Surrogate-model predictions

formula	space group	case	functional	remark	result
diamond (carbon)	-	N–Bi defect pair (N<sub>C</sub>–Bi<sub>C</sub>)	surrogate hybrid DFT (HSE06)	-	complex binding energy for Bi<sub>C</sub><sup>-1</sup> + N<sub>C</sub><sup>0</sup> → (Bi<sub>C</sub>-N<sub>C</sub>)<sup>-1</sup> (isolated defects minus complex) 2.61 eV
zinc-blende ZnTe	-	interstitial Au diffusion, singly positive	estimated hybrid DFT (HSE06)	-	migration barrier 0.38 eV
boron nitride (BN)	F-43m	O–Nb defect pair (O<sub>i</sub>–Nb<sub>B</sub>)	estimated hybrid DFT (HSE06)	shallow levels aren't counted	(+1/0) level relative to the valence band maximum 2.46 eV
HfZrO4	Pc	W on Hf's site next to interstitial C, an ordered alloy	estimated hybrid DFT (HSE06)	-	complex binding energy for E<sub>F</sub> at midgap (isolated defects minus complex) 0.22 eV
baddeleyite-type hafnium(IV) oxide	-	N–Ba defect pair (N<sub>i</sub>–Ba<sub>Hf</sub>)	ML-predicted hybrid DFT (HSE06)	-	complex binding energy for Ba<sub>Hf</sub><sup>-1</sup> + N<sub>i</sub><sup>+2</sup> → (Ba<sub>Hf</sub>-N<sub>i</sub>)<sup>+1</sup> (isolated defects minus complex) 1.99 eV
red copper oxide (Cu<sub>2</sub>O)	Pn-3m	Si–P defect pair (Si<sub>O</sub>–P<sub>O</sub>)	estimated hybrid DFT (HSE06)	-	complex binding energy for P<sub>O</sub><sup>0</sup> + Si<sub>O</sub><sup>0</sup> → (P<sub>O</sub>-Si<sub>O</sub>)<sup>0</sup> (isolated defects minus complex) 0.85 eV
InP	F-43m	Pd migration by the interstitial mechanism, zinc-blende, charge +1	ML-estimated DFT (r2SCAN)	-	migration barrier 0.48 eV
calcium difluoride (CaF<sub>2</sub>)	Fm-3m	H–Zr defect pair (H<sub>i</sub>–Zr<sub>Ca</sub>)	ML-hybrid DFT (HSE06)	-	complex binding energy for neutral pair from neutral constituents (isolated defects minus complex) 3.38 eV
HfSiO4	I41/amd	Mn migration by the interstitial mechanism, zircon-type, charge +2	surrogate hybrid DFT (HSE06)	-	migration barrier 0.37 eV
3C-carborundum	-	vacancy-assisted diffusion of substitutional Cr on Si sites, singly negative	estimated hybrid DFT (HSE06)	-	migration barrier 4.44 eV
beta-Ga2O3	C2/m	As on O's site next to a vacancy of O	surrogate hybrid DFT (HSE06)	shallow levels aren't counted	(+5/+3) level relative to the valence band maximum 1.06 eV
wurtzite AlN	P63mc	Si on N's site next to a vacancy of N	ML-hybrid DFT (HSE06)	shallow levels aren't counted	(+3/+2) level's depth below the conduction band minimum 4.88 eV
α-tin(II) oxide	P4/nmm	vacancy–Si defect pair (V<sub>O</sub>–Si<sub>O</sub>)	ML-estimated hybrid DFT (HSE06)	-	complex binding energy for Si<sub>O</sub><sup>+4</sup> + V<sub>O</sub><sup>0</sup> → (Si<sub>O</sub>-V<sub>O</sub>)<sup>+4</sup> (isolated defects minus complex) 1.08 eV
wurtzite BeO	P63mc	Ta on Be's site next to Zr on Be's site	ML-estimated hybrid DFT (HSE06)	-	complex binding energy for Ta<sub>Be</sub><sup>+3</sup> + Zr<sub>Be</sub><sup>+2</sup> → (Ta<sub>Be</sub>-Zr<sub>Be</sub>)<sup>+5</sup> (isolated defects minus complex) -3.21 eV
diamond cubic Si	Fd-3m	vacancy of Si next to interstitial Na	ML-predicted hybrid DFT (HSE06)	-	complex binding energy for V<sub>Si</sub><sup>-1</sup> + Na<sub>i</sub><sup>+1</sup> → (V<sub>Si</sub>-Na<sub>i</sub>)<sup>0</sup> (isolated defects minus complex) 1.02 eV
tetragonal zirconium(IV) oxide	-	interstitial Pd diffusion, net charge 0	ML-hybrid DFT (HSE06)	-	migration barrier 1.29 eV
rock-salt magnesium monoxide	-	vacancy-assisted diffusion of substitutional Cl on O sites, singly positive	ML-estimated hybrid DFT (HSE06)	-	migration barrier 4.66 eV
diamond-cubic germanium	-	K–vacancy defect pair (K<sub>i</sub>–V<sub>Ge</sub>)	surrogate hybrid DFT (HSE06)	shallow levels aren't counted	(-1/-2) level relative to the valence band maximum 0.36 eV
wurtzite zinc monoxide	P6<sub>3</sub>mc	Zr–S defect pair (Zr<sub>Zn</sub>–S<sub>O</sub>)	estimated hybrid DFT (HSE06)	-	complex binding energy for S<sub>O</sub><sup>0</sup> + Zr<sub>Zn</sub><sup>+2</sup> → (S<sub>O</sub>-Zr<sub>Zn</sub>)<sup>+2</sup> (isolated defects minus complex) -0.23 eV
C54 titanium disilicide	-	vacancy-assisted diffusion of substitutional Re on Si sites	ML-estimated DFT (r2SCAN)	-	migration barrier 2.13 eV
low quartz (silicon(IV) oxide)	-	Zr–Fe defect pair (Zr<sub>Si</sub>–Fe<sub>Si</sub>)	surrogate hybrid DFT (HSE06)	shallow levels aren't counted	(0/-1) level relative to the valence band maximum 2.53 eV
cassiterite (tin(IV) oxide)	-	vacancy–P defect pair (V<sub>O</sub>–P<sub>O</sub>)	ML-estimated hybrid DFT (HSE06)	-	complex binding energy for P<sub>O</sub><sup>0</sup> + V<sub>O</sub><sup>+2</sup> → (P<sub>O</sub>-V<sub>O</sub>)<sup>+2</sup> (isolated defects minus complex) 0.84 eV
zinc-blende gallium monoarsenide	-	Mn–C defect pair (Mn<sub>Ga</sub>–C<sub>As</sub>)	ML-hybrid DFT (HSE06)	-	complex binding energy for C<sub>As</sub><sup>-1</sup> + Mn<sub>Ga</sub><sup>0</sup> → (C<sub>As</sub>-Mn<sub>Ga</sub>)<sup>-1</sup> (isolated defects minus complex) 0.05 eV
zinc-blende ZnSe	F-43m	Zn–Lu defect pair (Zn<sub>Se</sub>–Lu<sub>Zn</sub>)	surrogate hybrid DFT (HSE06)	shallow levels aren't counted	(+1/0) level relative to the valence band maximum 1.83 eV
hexagonal gallium mononitride	-	Ti–O defect pair (Ti<sub>Ga</sub>–O<sub>N</sub>)	ML-predicted hybrid DFT (HSE06)	-	complex binding energy for neutral pair from neutral constituents (isolated defects minus complex) 0.24 eV
WS2	P63/mmc	Sb migration by the interstitial mechanism, bulk 2H, charge -1	ML-predicted DFT (r2SCAN)	-	migration barrier 1.14 eV
zinc-blende Si<sub>0.5</sub>Ge<sub>0.5</sub>	F-43m	Sn–Pd defect pair (Sn<sub>Ge</sub>–Pd<sub>Si</sub>), ordered mixed crystal	estimated hybrid DFT (HSE06)	-	complex binding energy for neutral pair from neutral constituents (isolated defects minus complex) 0.25 eV
bixbyite yttrium sesquioxide	-	O–Mn defect pair (O<sub>i</sub>–Mn<sub>i</sub>)	ML-hybrid DFT (HSE06)	shallow levels aren't counted	(-1/-2) level's depth below the conduction band minimum 1.37 eV
sphalerite-type cadmium(II) telluride	-	O–Ga defect pair (O<sub>i</sub>–Ga<sub>Cd</sub>)	ML-predicted hybrid DFT (HSE06)	-	complex binding energy for E<sub>F</sub> at midgap (isolated defects minus complex) 0.2 eV
A-lanthanum sesquioxide	-	W–Na defect pair (W<sub>La</sub>–Na<sub>La</sub>)	ML-estimated hybrid DFT (HSE06)	shallow levels aren't counted	(-3/-4) level relative to the valence band maximum 4.98 eV
zinc-blende gallium(III) antimonide	F-43m	Zn–Ag defect pair (Zn<sub>Ga</sub>–Ag<sub>Ga</sub>)	surrogate hybrid DFT (HSE06)	shallow levels aren't counted	(-1/-2) level relative to the valence band maximum 0.29 eV
bixbyite diindium trioxide	-	K–Mg defect pair (K<sub>i</sub>–Mg<sub>In</sub>)	ML-estimated hybrid DFT (HSE06)	-	complex binding energy for neutral pair from neutral constituents (isolated defects minus complex) 2.53 eV